Machine-learning estimates, not calculations

With ML-HSE06, we obtain for a single O atom replacing C directly beside the N-on-C substitution in diamond a binding energy (positive if they attract) (Fermi level at the valence band's top) of 0.1 eV.